Machine-learning estimates for possibly hypothetical materials (not first-principles results).

ML-DFT-r2SCAN gives the (0001) surface of Co4HfGe3 (space group P-31m) an E_vac − EF of 4.5 eV.
ML-DFT-r2SCAN predicts that Ba3Zr9MnN4(0001) surface (space group P63/m) has an E_vac − EF of 2.6 eV.
ML-DFT-PBEsol predicts that La2GaGe3(001) surface (space group Fmmm) has an E_vac − EF of 3.8 eV.
ML-DFT-r2SCAN predicts that TiPdAs(021) surface (space group Pmmn) has an E_vac − EF of 4.3 eV.
ML-DFT-r2SCAN predicts that TcPd2(130) surface (space group Cmcm) has an E_vac − EF of 4.8 eV.
ML-DFT-r2SCAN predicts that SnNiSi2(001) surface (space group Cmcm) has an E_vac − EF of 4.5 eV.
ML-DFT-r2SCAN gives Ca2Sc2Ge2O(101) surface (space group I4/mmm) an E_vac − EF of 2.6 eV.
ML-DFT-r2SCAN predicts that Al3V5Fe3C2(100) surface (space group P-4m2) has an E_vac − EF of 4.3 eV.
ML-DFT-r2SCAN predicts that ordered Hf0.25Ti0.75N(001) surface (space group I4/mmm) has an E_vac − EF of 2.5 eV.
ML-DFT-r2SCAN gives LaOsO3(010) surface (space group Pbcm) an E_vac − EF of 4.0 eV.
ML-DFT-r2SCAN predicts that RbTiCdAs2(111) surface (space group P4222) has an E_vac − EF of 3.2 eV.
ML-rev-vdW-DF2 predicts that ordered Cu3Se1.5S0.5(112) surface (space group Cmm2) has an E_vac − EF of 5.5 eV.